According to ML-r2SCAN+rVV10 and r2SCAN, Li1 Na1 Te2 Zn1 (space group P3m1) has a binding energy of the hole polaron of 35 meV.
At the ML-r2SCAN+rVV10 and r2SCAN level, Sn1 Sr5 Te6 (space group C2/m) shows a binding energy of the hole polaron of 56 meV.
According to ML-r2SCAN, H1 O5 P1 Si1 (space group C2/c) has a binding energy of the hole polaron of 448 meV.
According to ML-r2SCAN, Dy2 O6 W1 (space group P42/mnm) has a binding energy of the hole polaron of 300 meV.